Note: every value here is a machine-learned estimate of the named method's result; none was calculated or measured. Some random noise has been added.

This section concerns a single Al interstitial paired with a single Na interstitial at nearest-neighbour distance in GaN, whose neutral-state binding energy in ML-estimated HSE06 is about 1.2 eV.
With ML-estimated HSE06, the defect binding energy (pair and separate parts all uncharged, positive means bound) for interstitial O and the Nb_i defect on neighbouring sites in rock-salt MgO is 6.5 eV.
The pairing energy (isolated neutral defects minus neutral pair, positive if bound) obtained with ML-estimated HSE06 for an extra C atom between lattice sites next to As substituting for O in SnO (P4/nmm) is 1.00 eV.
ML-estimated HSE06 puts the pair binding energy (neutral charge states, negative if unbound) for one Li atom in an interstitial position directly beside one W atom in place of a host Ca atom in fluorite CaF2 at 0.5 eV.
For a pair of adjacent defects in bulk hexagonal BN comprising Nb at a site normally held by B and the F_i defect, the ML-estimated HSE06 pair binding energy (energy of the isolated neutral defects minus that of the neutral pair) is 4.6 eV.
For the nearest-neighbour pair of the Ag interstitial and an interstitial Pd atom in rutile SnO2, we find the ML-estimated HSE06 binding energy (separated minus paired, all defects neutral) to be about 0.3 eV.
Here the defect-pair binding energy for Cr occupying one Ga site next to a single Sc interstitial in wurtzite GaN (remark: all defects neutral) is given by ML-estimated HSE06 as about 0.85 eV.
Our ML-estimated HSE06 estimate of the binding energy (cost of moving the two defects far apart, all species neutral) for the Sb-on-Se substitution with the Co interstitial as its nearest neighbour in bulk 2H-WSe2 is about 1.2 eV.
Within ML-estimated HSE06, the pair binding energy (energy of the isolated neutral defects minus that of the neutral pair) for C at a site normally held by O and Cl at an interstitial site in adjacent positions in the rutile GeO2 lattice comes to 2.3 eV.
For the binding energy (separated minus paired, all defects neutral) of interstitial vanadium as a nearest neighbour of Al at a site normally held by Ge in GeO2 (P3121), ML-estimated HSE06 yields about 5.3 eV.
The ML-estimated HSE06 prediction for the complex binding energy (sum of the two neutral formation energies minus that of the neutral pair) of the Ge_Zn substitutional defect and the O vacancy on neighbouring sites in crystalline InGaZnO4, with Ga and Zn ordered in rows is 0.3 eV.
The predicted defect-pair binding energy for an empty O lattice site as a nearest neighbour of Mg at a site normally held by Ge in quartz-type GeO2 (remark: all defects neutral), using ML-estimated HSE06, is 4.40 eV.
For a system consisting of Sc at an interstitial site in the first coordination shell of a single Cl interstitial in wurtzite BeO, the ML-estimated HSE06 pair binding energy (energy of the isolated neutral defects minus that of the neutral pair) is 5.8 eV.
In the case of one Al atom in place of a host Ga atom adjacent to the Zr_i defect in wurtzite GaN, the complex binding energy (sum of the two neutral formation energies minus that of the neutral pair) from ML-estimated HSE06 is about 0.6 eV.
Property: neutral-pair binding energy; system: an extra Ta atom between lattice sites and Fe at a site normally held by Ga side by side in Ga2O3 (C2/m); ML-estimated HSE06 value: about 2.3 eV.
Density functional theory with ML-estimated HSE06 puts the binding energy (neutral pair relative to its separate neutral parts, positive if bound) for one Co atom in an interstitial position as a nearest neighbour of W at an interstitial site in bixbyite Y2O3 at about 1.8 eV.
We consider one Ti atom in an interstitial position paired with an interstitial O atom at nearest-neighbour distance in GaSb (F-43m) (remark: all defects neutral), for which the ML-estimated HSE06 defect-defect binding energy is 1.99 eV.
